Neural-network predictions for materials that may not exist

With ML-r2SCAN, we obtain for rhombohedral Th6As2C (No. 155) a modulus of elasticity in shear of 35.7 GPa.
Calculations on Mn2Ga9Cu2Pt2 (P-3m1) with ML-r2SCAN yield a modulus of elasticity in shear of 35.3 GPa.
With ML-PBEsol, we obtain for monoclinic niobium chromium carbide (Nb2Cr2C3) (No. 12) a modulus of elasticity in shear of 154 GPa.
Calculations on monoclinic Ti24Mn3Si2Sn4 (No. 12) with ML-r2SCAN yield a modulus of elasticity in shear of 61 GPa.